We used a machine-learned model to estimate what the named method would give for every value below; these are not calculations or measurements. Some random noise has been added.

Evaluating the overall binding energy for the dopant-decorated vacancy B2Mg2V in Si (remark: all defects neutral) with ML-estimated HSE06 gives about 4.0 eV.
The ML-estimated HSE06 number for the attachment energy (one extra neutral interstitial joining a neutral cluster, positive if bound) of a single N interstitial bound to the Al4V cluster in germanium is 6.5 eV.
Estimated binding energy for the nearest-neighbour pair of H substituting for Si and a single Pt atom replacing Ge in SiGe, ordered as zinc blende (the real alloy is random) (remark: all defects neutral) (ML-estimated HSE06): about 1.8 eV.
Result for SiGe, ordered as zinc blende (the real alloy is random) with the W_Si substitutional defect sitting right next to the C-on-Ge substitution (remark: all defects neutral), ML-estimated HSE06 level, pair binding energy: about 1.18 eV.
Density functional theory with ML-estimated HSE06 puts the attachment energy (one extra neutral interstitial joining a neutral cluster, positive if bound) for an interstitial Sc atom attached to the Mg4V cluster in silicon at 2.6 eV.
The ML-estimated HSE06 number for the capture energy (drop in energy on adding one neutral interstitial to the neutral cluster) of a vacancy with one Al on neighbouring lattice sites in silicon after capturing a single S interstitial is 5.2 eV.
If you need the binding energy (separated minus paired, all defects neutral) for Fe at an interstitial site immediately neighbouring H on the Si sublattice in Si (Fd-3m), ML-estimated HSE06 gives 2.8 eV.
The ML-estimated HSE06 data give the neutral-state binding energy for Cd at a site normally held by Si and a single Se atom replacing Ge side by side in SiGe, ordered as zinc blende (the real alloy is random) as 3.0 eV.
In the ML-estimated HSE06 description of one Zr atom in an interstitial position trapped by a vacancy decorated with three Mg on adjacent substitutional sites in silicon (remark: all defects neutral), the interstitial trapping energy is 1.9 eV.
This section concerns a single Ge vacancy and the As-on-Ge substitution side by side in SiGe, ordered as zinc blende (the real alloy is random), whose pair dissociation energy (energy needed to split the neutral pair into isolated neutral defects) in ML-estimated HSE06 is 1.7 eV.
In this work, the trap binding energy (last interstitial only, all species neutral, positive if trapped) for the dopant-decorated vacancy P3V in Si with the W interstitial attached at the ML-estimated HSE06 level is 2.5 eV.
The ML-estimated HSE06 result for the sequential binding energy (energy with which the preformed neutral cluster holds one further neutral interstitial) of the O interstitial held at a vacant site bordered by three Sb in substitutional positions in germanium is 1.0 eV.
For reference, the ML-estimated HSE06 trap binding energy (last interstitial only, all species neutral, positive if trapped) for the complex formed when an interstitial Mo atom joins a vacancy whose nearest neighbours include four Se in Si is 0.19 eV.
The vacancy-dopant cluster binding energy (amount by which the neutral cluster lies below all its isolated neutral parts) obtained with ML-estimated HSE06 for a vacancy whose nearest neighbours include two Sb and two P in silicon is 6.58 eV.
In the ML-estimated HSE06 description of the Re-on-Si substitution adjacent to the V_Si defect in SiGe (F-43m), the complex binding energy (sum of the two neutral formation energies minus that of the neutral pair) is about 0.81 eV.
